A fitted model's guesses for known or invented materials (not simulated directly).

## SiSn2Ru6Rh3 (Pnma)
ML-r2SCAN meta-GGA results
remark: without LO-TO splitting
highest phonon wavenumber at q = 0 (without LO–TO splitting): 306 1/cm

## triclinic C10H17NO3 (P1, #1)
ML-r²SCAN+rVV10 results
remark: without LO-TO splitting
highest phonon wavenumber at q = 0 (without LO–TO splitting): 3166 1/cm

## rhombohedral Sr9As4S15 (R3m, #160)
ML-r²SCAN+rVV10 results
remark: without LO-TO splitting
highest phonon wavenumber at q = 0 (without LO–TO splitting): 373 1/cm

## monoclinic Sr2ScCl7 (strontium scandium chloride) (P2_1/c, #14)
ML-r2SCAN meta-GGA results
remark: without LO-TO splitting
highest phonon wavenumber at q = 0 (without LO–TO splitting): 319 1/cm